Estimated by a model fitted to DFT

Calculations on a complex of the Sn-on-C substitution and the Be_C substitutional defect at nearest-neighbour separation in 4H-SiC with estimated HSE06 yield a defect-pair binding energy for Be_C(-2) + Sn_C(0) → Be_C–Sn_C(-2) of 0.17 eV.

With ML-HSE06, we obtain for substitutional C on the Zr site and a single Ca atom replacing Zr side by side in monoclinic ZrO2 in P21/c an association energy for C_Zr(0) + Ca_Zr(0) → C_Zr–Ca_Zr(0) of 1.53 eV.

Calculations on silicon migration by the interstitial mechanism in Al2O3 in R-3c (corundum, charge -2) with surrogate r2SCAN yield a migration barrier of 1.88 eV.

Calculations on diffusing W interstitials [0] in MoS2 (bulk 2H) with ML-HSE06 yield a migration barrier of 1.49 eV.

Calculations on the complex formed by vanadium at an interstitial site and S incorporated on the N sublattice in c-BN with estimated HSE06 yield a binding energy Eb (neutral pair from neutral constituents, energy released on pairing) of 2.17 eV.

With surrogate HSE06, we obtain for a single F atom replacing Se as a nearest neighbour of the N_Se substitutional defect in 2H-WSe2 a binding energy at E_F = the conduction band's bottom of 0.33 eV.

Calculations on Sc at a Si site paired with an O atom at an interstitial site in low quartz (SiO2) with estimated HSE06 (remark: shallow levels aren't counted) yield a -1/-2 level relative to the VBM of 5.08 eV.

With ML-estimated HSE06, we obtain for a single Mo atom replacing Hf next to a single Ti atom replacing Hf in monoclinic HfO2 (remark: shallow levels aren't counted) a 0/-1 level, VBM-referenced of 3.72 eV.

With ML-estimated HSE06, we obtain for Al at a site normally held by Mg next to the In_Mg substitutional defect in MgO in Fm-3m a pair binding energy at total charge +2 of -0.41 eV.

With ML-predicted r2SCAN, we obtain for Nb on the B site paired with a B vacancy [+2] in BAs (zinc-blende) a migration energy of 3.86 eV.

With estimated HSE06, we obtain for Co_i, q = +1 in LiTaO3 in R3c (rhombohedral) a diffusion barrier of 1.41 eV.

Calculations on O substituting for As next to O in place of one As atom in zinc-blende GaAs in F-43m with ML-predicted HSE06 yield a binding energy associated with O_As(+1) + O_As(+1) → O_As–O_As(+2) of 0.16 eV.